| Compound | Theory | Remark | Hole barrier from the first layer into the second [eV] |
|---|---|---|---|
| β-Ga₁.₇₅In₀.₂₅O₃/β-In₀.₅Al₁.₅O₃ on a (−201) β-Al₀.₂₅Ga₁.₇₅O₃ substrate | an ML model of a dielectric-dependent hybrid with spin–orbit coupling | this method failed a lab check | 0.2 |
| Ba₀.₅Pb₀.₅Hf₀.₅Ti₀.₅O₃/Ba₀.₅Sr₀.₅Zr₀.₇₅Sn₀.₂₅O₃ on a (001) BiInO₃ substrate | an ML model of a dielectric-dependent hybrid with spin–orbit coupling | this method failed a lab check | 1.0 |
| β-In₀.₅Al₁.₅O₃/β-Ga₁.₅Al₀.₅O₃ on a (−201) β-Al₁.₅Ga₀.₅O₃ substrate | an ML model of a dielectric-dependent hybrid with spin–orbit coupling | this method failed a lab check | 0.1 |
| β-Ga₁.₂₅Al₀.₇₅O₃/β-In₀.₂₅Al₀.₇₅GaO₃ on a (010) β-Ga₂O₃ substrate | an ML model of a dielectric-dependent hybrid with spin–orbit coupling | this method failed a lab check | 0.0 |